Within ML-hybrid DFT (HSE06), orthorhombic Fr2K3Na6AgBr12 (No. 63) is found to have a predicted energy gap of 4.38 eV.
Within ML-r2SCAN+U, triclinic Sr2Fe2GeO7 (No. 2) is found to have a modulus of elasticity in shear of 34.4 GPa.
amorphous Si70Nb18Y12 oxynitride with 30% N was studied in ML-DFT (r2SCAN) (remark: a learned potential made the glass), where its formation energy per atom equals -2.36 eV/atom.
amorphous Hf64Zr21Ti9Sr6 oxide was studied in ML-r2SCAN+rVV10 (remark: a learned potential made the glass), where its tensile modulus equals 136 GPa.
cubic BAs(100) on top of cubic BaSe(100) was studied in ML-r2SCAN+rVV10 with HSE06 band edges, where its valence-band offset (BAs minus BaSe) equals 1.81 eV.
Within ML-r2SCAN+rVV10 with HSE06 band edges, Cu(111) deposited on rock salt-type BaO(110) is found to have a Schottky barrier Φn of 0.96 eV.
Within ML-DFT (r2SCAN), trigonal Li6ScInBi4S12 (No. 156) is found to have a conduction-band effective mass of 0.50 m₀.
Interstitial H in Bi3SbTe6 (R-3m) (in the growth that favours it most) was studied in ML-r2SCAN+rVV10 with HSE06 band edges (remark: further charges may be stable), where its defect formation energy with EF halfway between the VBM and CBM equals 1.59 eV.